Machine-learning estimates, not calculations

θ-Al2O3 [C2/m], complex of magnesium replacing an aluminum atom and niobium on the aluminum site | estimated HSE06 (remark: shallow levels aren't counted) | thermodynamic charge transition level (0/-1) from the valence band 4.85 eV
cubic BN, complex of I occupying one N site and a single B vacancy at nearest-neighbour separation | ML-estimated HSE06 (remark: shallow levels aren't counted) | +1/0 charge-state transition energy above the VBM 2.99 eV
wurtzite ZnO [P63mc], Mg on Zn's site next to Ni on Zn's site | surrogate HSE06 (remark: shallow levels aren't counted) | thermodynamic charge transition level (+2/+1) from the valence band 0.04 eV
HfZrO4 [Pc], Ga_Zr substitution next to Li substituting for Zr, an ordered alloy | ML-HSE06 (remark: shallow levels aren't counted) | transition level above valence band (0/-1) 1.11 eV
HfO2 [Pca21], one Sr atom in place of a host Hf atom as a nearest neighbour of interstitial Be | ML-predicted HSE06 (remark: shallow levels aren't counted) | -2/-4 charge-state transition energy above the VBM 5.72 eV
β-Ga2O3, one Cu atom in an interstitial position in the first coordination shell of Fe at a site normally held by Ga | surrogate HSE06 (remark: shallow levels aren't counted) | +1/0 charge-state transition energy above the VBM 3.15 eV
bixbyite In2O3 [Ia-3], Ga_O-Ge_In pair | surrogate HSE06 (remark: shallow levels aren't counted) | +6/+4 ionization level above the VBM 0.92 eV
rhombohedral perovskite LaAlO3, Lu at a La site paired with Si replacing an Al atom | surrogate HSE06 (remark: shallow levels aren't counted) | ε(+2/+1) above the valence band maximum 0.02 eV
bixbyite Y2O3, S at a site normally held by O as a nearest neighbour of one Ga atom in place of a host Y atom | ML-predicted HSE06 (remark: shallow levels aren't counted) | transition level above valence band (+2/0) 1.88 eV
4H-SiC, complex of N substituting for Si and one Mg atom in place of a host Si atom at nearest-neighbour separation | ML-estimated HSE06 (remark: shallow levels aren't counted) | -1/-2 thermodynamic level (from VBM) 2.96 eV
hexagonal La2O3 [P-3m1], Ge_La-Zn_La pair | ML-HSE06 (remark: shallow levels aren't counted) | transition level above valence band (+2/+1) 0.76 eV
hafnon, HfSiO4, vacancy on the Si site beside a V_Hf vacancy | ML-HSE06 (remark: shallow levels aren't counted) | E(+2/+1) − E_VBM 0.6 eV